Estimates, from a fitted model

Columns: ML-estimated thermal conductivity [W/(cm K)]; ML-estimated Debye temperature [K]; ML-estimated modulus of compression [GPa]; ML-estimated temperature of fusion [K]; ML-estimated thermal expansion coefficient [10⁻⁶/K]
CdBi2B4SeO12, 0.0124 323 61 1124 16.4
Sr$_4$GdB$_3$O$_{10}$, 0.0153 408 90 1780 9.5
CuBiCl$_2$O, 0.0079 213 51 844 16.3
KTmO$_2$, 0.055 403 90 2209 13.4
Ca$_2$ScO$_3$I, 0.0328 357 68 1897 14.4
Ce$_{2.2}$Cr$_{0.8}$AlN, 0.0220 291 90 1578 10.9
Mg$_4$GdB$_3$O$_{10}$, 0.0336 619 140 1706 7.5
FeRh2Se4, 0.0207 242 80 1241 12.5
Rb$_5$GeAs$_3$, 0.0072 149 18 929 30.0
Bi$_6$SnSe$_{10}$, 0.0073 173 43 945 15.3
La$_2$O$_5$Pb$_2$, 0.0185 234 52 1587 13.2
MgSi$_{0.75}$Ge$_{0.25}$N$_2$Yb$_{0.02}$O$_{0.03}$, 0.119 797 170 2016 4.6
hexagonal W$_{0.77}$Mo$_{0.23}$C (P-6m2, no. 187), 1.00 677 390 3198 4.2
BaSrLi2P2, 0.0198 328 42 1482 15.7
GaSiTe$_3$, 0.0106 184 33 886 13.6
Na$_2$MnNb$_3$O$_{12}$, 0.0206 411 90 1181 13.2
AgBr$_{0.01}$I$_{0.99}$, 0.00259 98.3 24 735 19.0
RbGd(MoO$_4$)$_2$, 0.0242 275 51 1349 15.4
Ba12Ho2P7, 0.0073 166 30 1382 17.1
tetragonal KMgAl (P4/nmm, no. 129), 0.152 289 22 771 27.2
Al0.41Br0.59N, 0.0387 225 18 592 22.7
ErCuPO, 0.061 335 130 1737 12.6
Mn3Ge2Te6, 0.0160 156 28 958 12.5
Mn$_2$O, 0.099 441 120 1634 15.6